Within ML-DFT-r2SCAN, Ir₃Rh₂NiTa₂ (No. 65) is found to have a sunlight absorbed by an opaque piece of 40.4 %.
Within ML-DFT-r2SCAN, Sn₃Pd₄Ba₂ (No. 119) is found to have a sunlight absorbed by an opaque piece of 43.6 %.
Within ML-DFT-r2SCAN, AgRh₄Mn (No. 65) is found to have a sunlight absorbed by an opaque piece of 25.0 %.
Within ML-DFT-r2SCAN, InZnAl₂Y₄ (No. 123) is found to have a sunlight absorbed by an opaque piece of 42.7 %.
Within ML-DFT-r2SCAN, GaMn₃Ca₃ (No. 12) is found to have a sunlight absorbed by an opaque piece of 43.4 %.
GaIn₂Ni₃ (No. 187) was studied in ML-DFT-r2SCAN, where its sunlight absorbed by an opaque piece equals 38.9 %.
InMg₃Sc₄ (No. 123) was studied in ML-DFT-r2SCAN, where its sunlight absorbed by an opaque piece equals 43.5 %.
Ca2La5Y (Cm) was studied in ML-DFT-r2SCAN, where its sunlight absorbed by an opaque piece equals 32.4 %.